Crystal & Symmetry & Functional & Predicted bandgap energy [eV] \\
\hline
CsNaTiS$_{3}$ & #11 & an ML model of an optimally tuned hybrid with spin-orbit coupling & 2.97 \\
LaCrS$_{3}$ & #62 & ML-HSE06 & 1.16 \\
Zr2Ta2O9 & P2/m & ML-HSE06 & 4.37 \\
Li4CaP2 & R-3m & ML-HSE06 & 1.66 \\
Mg$_{2}$Cd$_{2}$TeSe$_{3}$ & #5 & ML-HSEsol & 2.33 \\
tetragonal SnHgNa$_{2}$Te$_{4}$ & I-42m & ML-GW (G0W0 from HSE06) & 1.25 \\
SrMg$_{2}$GeBi & #129 & ML-HSE06 & 0.00 \\
GeWO$_{4}$ & #52 & ML-GW (G0W0 from r2SCAN) & 2.54 \\
Ge(SO$_{3}$)$_{2}$ & #14 & ML-HSE06 with spin-orbit coupling & 4.96 \\
AlRuSbS$_{2}$ & #29 & ML-DD-r2SCANH with spin-orbit coupling & 1.62 \\
La$_{9}$Sc$_{5}$In$_{10}$O$_{36}$ & #13 & ML-HSE06 & 4.50 \\
NaCaCuCl$_{4}$ & #1 & ML-HSE06 & 4.37 \\